Machine-learning estimates, not calculations

Nb(111) [Im-3m]/ZrIr3(110) [Pm-3m] stack
functional: ML-estimated r2SCAN+rVV10
ideal work of separation: 6.4 J/m²

P63/mmc Ti3AlC2(0001) on Fd-3m ZrMo2(110)
functional: ML-estimated r2SCAN+rVV10
ideal work of separation: 3.81 J/m²

TiIr3(110) [Pm-3m]/Ba3V2O8(01-15) [R-3m] stack
functional: ML-estimated r2SCAN+rVV10
remark: this method failed a lab check: work of separation
ideal work of separation: 1.45 J/m²

K(111) [Im-3m]/W(111) [Im-3m] stack
functional: ML-estimated r2SCAN+rVV10
ideal work of separation: 1.28 J/m²

NbSi2(10-11) [P6222]/Pt2Te3(0001) [R-3m] stack
functional: ML-estimated r2SCAN+rVV10
ideal work of separation: 1.3 J/m²

SrHg(100) [Pm-3m]/IrO2(110) [P42/mnm] stack
functional: ML-estimated r2SCAN+rVV10
ideal work of separation: 3.41 J/m²

NbSi2(10-10) [P6222]/AgSbF6(110) [Ia-3] stack
functional: ML-estimated r2SCAN+rVV10
remark: this method failed a lab check: work of separation
ideal work of separation: 2.91 J/m²

ScPt3(100) [Pm-3m]/ThSe2(100) [Pnma] stack
functional: ML-estimated r2SCAN+rVV10
remark: this method failed a lab check: work of separation
ideal work of separation: 1.67 J/m²